# Machine-learning estimates for possibly hypothetical materials (not simulated directly)

| compound | symmetry | case | functional | remark | result |
|---|---|---|---|---|---|
| Ce(S₂)(P₂S₆) | No. 64 | (0 2 1) slab, from the bulk band edges | ML-DFT-HSE06 | - | ionization potential 6.61 eV |
| amorphous Ag89Ca11 oxide | - | - | ML-r2SCAN+rVV10 | a learned potential made the glass | Young's modulus 58 GPa |
| CoAl (110) coating on SnO2-terminated BaSnO₃ (001) (cubic perovskite structure) | - | - | ML-r2SCAN+rVV10 | this method failed a lab check | work of separation 2.07 J/m² |
| amorphous AlO₀.₇₈₂N₀.₄₇₉ | - | - | ML-r2SCAN with HSE06's shift | a learned potential made the glass; this method failed a lab check | estimated Tauc gap 4.33 eV |
| bismuth yttrium oxide (BiY₃O₆) | No. 147 | - | ML-r2SCAN+rVV10 | - | estimated band gap 2.89 eV |
| Au (111) coating on B-terminated VB₂ (0001) (aluminium diboride structure) | - | - | ML-r2SCAN+rVV10 | this method failed a lab check | work of separation 2.31 J/m² |
| monolayer MoTe2 on ZrN(100) | - | - | ML-r2SCAN+rVV10 with HSE06 band edges | this method failed a lab check | electron barrier 0.40 eV |
| intermetallic SrCaSn₃ | No. 63 | - | ML-DFT-r2SCAN | - | estimated band gap 0.00 eV |
| Rb₂ReBr₅F | No. 107 | - | ML-r2SCAN+rVV10 | without LO-TO splitting | top optical phonon 464 cm⁻¹ |
| amorphous Si58Ge26Ta12Ti4 oxide | - | - | ML-r2SCAN with HSE06's shift | a learned potential made the glass; this method failed a lab check | estimated Tauc gap 5.39 eV |
| amorphous Si₀.₅₃Al₀.₃₈Sr₀.₀₉O₁.₂₉₄N₀.₂₈₄ | - | - | ML-DFT-r2SCAN | a learned potential made the glass | formation energy -2.66 eV/atom |
| RbHS₂O₇ | No. 2 | - | ML-DFT-HSE06 | - | electronic permittivity 2.19 |
| rubidium titanium nitride (RbTi₆N₈) | No. 11 | (0 0 1) slab | ML-DFT-r2SCAN | - | surface energy 0.24 J/m² |
| rubidium mercury fluoride (RbHgF₂) | No. 6 | - | ML-DFT-r2SCAN | - | energy of formation -2.05 eV per atom |
| Gd2Rh2Pb | Immm | - | ML-r2SCAN+rVV10 | - | energy of formation -0.73 eV per atom |
| amorphous Ta44Al29As27 oxide | - | - | an ML model of a learned potential | - | density 5.00 g/cm³ |
| amorphous Zn31Sb16Te35Se18 | - | - | ML-r2SCAN+rVV10 | a learned potential made the glass | Young's modulus 29.1 GPa |
| ZnGa2Te4 | P-42m | - | ML-DFT-r2SCAN | - | estimated band gap 0.97 eV |
| palladium | - | Sr at infinite dilution | ML-DFT-r2SCAN | - | heat of solution from its element -0.58 eV |
| YTiSi3 | P63/mmc | (10-13) surface | ML-RPBE | - | adsorption energy of O by RPBE -1.92 eV |
| C₁₀H₁₂Br₄CuN₂ | No. 15 | - | ML-DFT-HSE06 | - | estimated band gap 2.65 eV |
| AgGaS2 | Pna21 | Sn on Ga's site | ML-r2SCAN with HSE06 band edges | further charges may be stable | transition level above valence band (0/-1) 1.91 eV |
| magnesium tin phosphide (Mg₆Sn₅P₁₂) | No. 6 | - | ML-DFT-r2SCAN | - | shear modulus 26.7 GPa |
| amorphous B₅₁N₃₇Si₁₂ (mass density 2.648 g cm⁻³) | - | - | ML-DFT-r2SCAN | a learned potential made the glass | static dielectric constant 11.3 |
| cubic K₂SnCl₆ (111)/cubic BN (110) junction | - | - | ML-r2SCAN+rVV10 with HSE06 band edges | - | valence offset (film less substrate) -0.40 eV |
| intermetallic BaIr₂Be₂ | No. 139 | - | ML-DFT-PBEsol | - | estimated band gap 0.00 eV |
| calcium tin phosphide (CaSnP₂) | No. 122 | temperature: 300 | ML-r2SCAN+rVV10 | - | mean lattice thermal conductivity with one isotope of each element at 300 K by the Boltzmann equation in r2SCAN 1.91 W/(m K) |
| NbSr on amorphous SiO2 | - | - | ML-DFT-r2SCAN | a learned potential made the glass; this method failed a lab check | effective work function 2.88 eV |
| intermetallic LaY₇Al₂Fe₂ | No. 164 | single Al ↔ Fe site swap, charge: 0 | ML-DFT-r2SCAN | - | energy to exchange two nearby atoms 0.28 eV |
| amorphous 84.4SiO₂–15.6Ga₂O₃ (mol%) | - | - | ML-r2SCAN+rVV10 | a learned potential made the glass | Young's modulus 63 GPa |
| Sc₂HfTeO₈ | No. 121 | Te interstitial (Teᵢ), under the most favorable growth conditions for the defect | ML-r2SCAN with HSE06 band edges | further charges may be stable | formation energy with Fermi level in mid gap 5.64 eV |
| Mn3As2 | P-3m1 | (10-11) surface | ML-DFT-r2SCAN | - | surface energy 0.69 J/m² |